Learned estimates of DFT results for materials that may not exist (not calculations).

Task: estimate the ML-r2SCAN+rVV10 result for Ag2HgCTeS3 (Cm).
Answer: DOS-weighted average phonon frequency ωav 215 1/cm